Estimates from a network trained on simulations for materials that may not exist (not calculations):

* FeO(OH) bilayer: ML-r2SCAN+rVV10 (remark: this method failed a lab check) work of separation 0.912 J m⁻²
* ThTe2 bilayer: ML-r2SCAN+rVV10 (remark: this method failed a lab check) work of separation 0.255 J m⁻²
* AgNH3Br bilayer: ML-r2SCAN+rVV10 (remark: this method failed a lab check) work of separation 0.325 J m⁻²
* ZrTe2 bilayer: ML-r2SCAN+rVV10 (remark: this method failed a lab check) work of separation 0.323 J m⁻²
* PtI4 bilayer: ML-r2SCAN+rVV10 (remark: this method failed a lab check) work of separation 0.267 J m⁻²
* PbLu2Se2S2 bilayer: ML-r2SCAN+rVV10 (remark: this method failed a lab check) work of separation 0.343 J m⁻²
* bilayer Sb2Se2S: ML-r2SCAN+rVV10 (remark: this method failed a lab check) work of separation 0.297 J m⁻²
* ZrTeSe4 bilayer: ML-r2SCAN+rVV10 (remark: this method failed a lab check) work of separation 0.274 J m⁻²
* bilayer ScAsSe4: ML-r2SCAN+rVV10 (remark: this method failed a lab check) work of separation 0.272 J m⁻²
* NbCo2Te2 bilayer: ML-r2SCAN+rVV10 (remark: this method failed a lab check) work of separation 0.379 J m⁻²
* LaBr2S bilayer: ML-r2SCAN+rVV10 (remark: this method failed a lab check) work of separation 0.249 J m⁻²
* B2S2O9 bilayer: ML-r2SCAN+rVV10 (remark: this method failed a lab check) work of separation 0.239 J m⁻²
* bilayer Pb3As2Te6: ML-r2SCAN+rVV10 (remark: this method failed a lab check) work of separation 0.349 J m⁻²
* CoCl2 bilayer: ML-r2SCAN+rVV10 (remark: this method failed a lab check) work of separation 0.207 J m⁻²
* TaTe2Cl2 bilayer: ML-r2SCAN+rVV10 (remark: this method failed a lab check) work of separation 0.250 J m⁻²
* NbBr2 bilayer: ML-r2SCAN+rVV10 (remark: this method failed a lab check) work of separation 0.231 J m⁻²